Surrogate-model predictions

We ran ML-estimated r2SCAN+rVV10 on rhombohedral Ti5Al2C3 (0001) on top of rhombohedral alumina (0001) (remark: this method failed a lab check: work of separation) and found that its ideal work of separation (W_sep) is 2.06 J m-2.
When tetragonal titanium hydride (101) on top of L12 NbIr3 (100) is calculated with ML-estimated r2SCAN+rVV10, the ideal work of separation (W_sep) is 4.35 J m-2.
We ran ML-estimated r2SCAN+rVV10 on D03 triiron aluminide (110) on top of rock-salt potassium hydride (100) (remark: this method failed a lab check: work of separation) and found that its ideal work of separation (W_sep) is 0.77 J m-2.
We ran ML-estimated r2SCAN+rVV10 on I4/mcm TiSb2(112) on P4/mmm CuAu(110) and found that its ideal work of separation (W_sep) is 1.93 J m-2.
When rhombohedral strontium cyanamide (01-12) on top of α-CdP2 (100) is calculated with ML-estimated r2SCAN+rVV10, the ideal work of separation (W_sep) is 0.77 J m-2.
We ran ML-estimated r2SCAN+rVV10 on VSi-terminated A15-type trivanadium silicide (001) with a sodium (110) overlayer (remark: this method has passed no lab check, and failed one on pairs that react) and found that its separation work is 1.34 J m-2.
We ran ML-estimated r2SCAN+rVV10 on Fd-3m TiW(110) [bcc (110)] on I4/m Zr5Te4(100) and found that its ideal work of separation (W_sep) is 1.74 J m-2.
When tetragonal titanium diantimonide (112) on top of hexagonal tungsten mononitride (0001) is calculated with ML-estimated r2SCAN+rVV10, the ideal work of separation (W_sep) is 3.67 J m-2.